A fitted model's guesses for materials that may not exist.

[ML-r2SCAN+rVV10] rhombohedral KLaO2(0001)/hexagonal InGaO3(0001) interface, coincidence cell 2: interface dipole (ID) = -2.48 eV
[ML-r2SCAN+rVV10] P63/mmc MnTe(0001) on R-3 MgPdF6(0001): interface dipole (ID) = -3.45 eV
[ML-r2SCAN+rVV10] rhombohedral RbTbSe2(0001)/trigonal HfS2(0001) interface: interface dipole (ID) = -3.40 eV
[ML-r2SCAN+rVV10] Fm-3m Au(111) on Fm-3m PbTe(110), fit 2: interface dipole (ID) = 0.97 eV
[ML-r2SCAN+rVV10] tetragonal ZnSiAs2(110)/cubic Ag3PO4(110) interface: interface dipole (ID) = 0.37 eV
[ML-r2SCAN+rVV10] L12 NbIr3(110)/monoclinic MnPS3(001) interface: interface dipole (ID) = -0.38 eV
[ML-r2SCAN+rVV10] fcc Rh(100)/cubic BaSnO3(100) interface: interface dipole (ID) = 0.78 eV
[ML-r2SCAN+rVV10] δ-NbN(100)/hexagonal MoTe2(0001) interface: interface dipole (ID) = -1.05 eV